Co1 Pd7 S2 (No. 1) by ML-DFT (r2SCAN) => shear modulus 35.2 GPa
RbNaHfTeO6 (F-43m) by ML-r2SCAN+rVV10 => shear modulus 118 GPa
Mo2 Nb2 O11 (No. 155) by ML-r2SCAN+rVV10 => shear modulus 34.7 GPa
Fe3 N4 Zn1 (No. 215) by ML-DFT (r2SCAN) => shear modulus 55 GPa
Bi5 Ge4 (No. 62) by ML-DFT (r2SCAN) => shear modulus 15.0 GPa
AgBTe2 (Pmn21) by ML-DFT (r2SCAN) => shear modulus 16.0 GPa
Ca3 Cu1 Ge2 Nb3 (No. 189) by ML-DFT (r2SCAN) => shear modulus 41.3 GPa
Mo1 O26 Sb1 Sm6 Ti6 (No. 4) by ML-r2SCAN+rVV10 => shear modulus 83 GPa
Pd2 Te1 Zr1 (No. 160) by ML-DFT (r2SCAN) => shear modulus 27.4 GPa
K3Ir(CN)6 (Pbcn) by ML-DFT (r2SCAN) => shear modulus 6.2 GPa
Co1 H4 Na1 (No. 74) by ML-DFT (r2SCAN) => shear modulus 31.5 GPa
Na3MgGaSnO6 (C2) by ML-DFT (r2SCAN) => shear modulus 76 GPa
Bi2AsTe (R-3m) by ML-r2SCAN+rVV10 => shear modulus 13.4 GPa
Bi2 Co1 Hf4 (No. 140) by ML-DFT (r2SCAN) => shear modulus 53 GPa
La3 Ni1 Pd1 (No. 12) by ML-r2SCAN+rVV10 => shear modulus 12.6 GPa
Cr1 Ir4 Zn3 (No. 166) by ML-DFT (r2SCAN) => shear modulus 102 GPa